* barium manganese oxide Ba10Mn3O16 (C2/m, monoclinic): ML-r²SCAN+U heat of formation -2.68 eV/atom
* lead(IV) iodide (Pmc21, orthorhombic): ML-DFT-r2SCAN high-frequency dielectric constant ε_∞ (r2SCAN) 6.20